- tetragonal Cs₂PbCdO₄ in I4̄: ML-r²SCANh electronic dielectric constant 3.72
- tetragonal Ba₄Ga₅AlO₁₂Te in I4̄: ML-DFT-r2SCAN estimated band gap 2.34 eV
- Cs2CrP3O10 in P21/c, N on O's site: ML-r²SCAN with HSE06 band edges (remark: further charges may be stable) charge-state transition level (1-/0) referenced to the VBM 2.44 eV
- orthorhombic calcium imide (CaNH) in Pnma: ML-DFT-r2SCAN electron effective mass 0.78 m₀
- tetragonal Pd₄Ge in P4/nbm: ML-DFT-r2SCAN bulk modulus 169 GPa
- monoclinic GdBi₃O₆ in C2/c: ML-DFT-r2SCAN hole effective mass mp* 2.87 m₀
- triclinic Li₂TlNaCl₈ in P1̄: ML-r²SCAN+U hole effective mass mp* 4.2 m₀
- tetragonal CuCd₂GaS₄ in I4̄: ML-TASK estimated band gap 1.70 eV
- amorphous indium-germanium-antimony-selenium (27 at.% In, 26 at.% Ge, 15 at.% Sb and 32 at.% Se): ML-r²SCAN+rVV10 (remark: a learned potential made the glass) formation energy per atom -0.18 eV per atom
- NbPd₃ in contact with BP(001): ML-DFT-r2SCAN specific interface energy γi 1.10 J m-2
- Ca5Zr12Al12 in I-43m: ML-DFT-r2SCAN bulk modulus 77 GPa
- rhombohedral MnIrCo₂In₄ in R3̄m: ML-DFT-r2SCAN formation enthalpy -0.02 eV per atom
- orthorhombic La₃YSn₄Pt₂₄ in Imma, (013) facet: ML-DFT-r2SCAN workfunction 4.52 eV
- cubic BP(110) deposited on monoclinic Ba₃P₁₄(010): ML-r²SCAN+rVV10 with HSE06 band edges ΔEv (BP relative to Ba₃P₁₄) 0.71 eV
- monoclinic FeRh₆B₃ in Cm, (111) facet: ML-DFT-PBEsol workfunction 4.78 eV
- orthorhombic PtGe₂(010) on top of cubic TiC(100): ML-r²SCAN+rVV10 (remark: this method failed a lab check) W_sep 1.85 J m-2
- crystalline HfTlN₂/a-HfO₂: ML-DFT-r2SCAN (remark: a learned potential made the glass; this method failed a lab check) effective gate work function φm,eff 4.17 eV
- monoclinic InSb₂Se₄Br in C2/m: ML-r²SCAN+rVV10 electron effective mass 0.31 m₀
- orthorhombic Be₂Zn₃Ge₅N₁₀ in P2₁2₁2₁: ML-r²SCAN, quasi-harmonic to first order αV/3 at 300 K (r2SCAN) 4.3 ppm/K
- orthorhombic Tb₂TeO₂ in Immm, (100) facet: ML-DFT-r2SCAN (remark: 4f levels left out) ionization energy 4.46 eV
- rhombohedral Y₈GeSe₄S₃ in R3̄m: ML-DFT-r2SCAN formation enthalpy -2.06 eV per atom
- bcc copper, Ru in dilute solid solution: ML-DFT-r2SCAN ΔH_sol (elemental solute reference) 1.06 eV
- K2CdGeTe4 in I-42m: ML-DFT-r2SCAN optical dielectric constant calculated with r2SCAN 6.95
- tetragonal SrRu₂Si₂Ag in P4/mmm: ML-DFT-r2SCAN unscreened plasma frequency 3.92 eV
- monoclinic Ca₂GeWO₆ in P2₁/c: ML-DFT-r2SCAN (remark: without LO-TO splitting) maximum zone-center phonon frequency (no LO-TO splitting) 774 cm^-1
- amorphous gallium-germanium-silicon-selenium (28 at.% Ga, 6 at.% Ge, 31 at.% Si and 35 at.% Se): ML-r²SCAN+D3 (remark: a learned potential made the glass) formation energy per atom -0.31 eV per atom
- cubic palladium (Pd) in Fm3̄m, (111) facet: ML-RPBE CO adsorption energy (RPBE) -1.65 eV
- HfO2 in P21/c, Ni on Hf's site: ML-PBE0 (remark: further charges may be stable) charge-state transition level (1-/0) referenced to the VBM 1.23 eV
- LaLi2InO6 in R3: ML-DFT-r2SCAN (remark: without LO-TO splitting) maximum zone-center phonon frequency (no LO-TO splitting) 804 cm^-1
- monoclinic BaCaYBiO₆ in P2₁: ML-DFT-r2SCAN electron effective mass 0.71 m₀
- amorphous B48Mg23Ca16As13 oxide: ML-DFT-r2SCAN (remark: a learned potential made the glass) static dielectric constant ε0 7.40
- LuZnNO4 in Cc: ML-DFT-r2SCAN estimated band gap 2.38 eV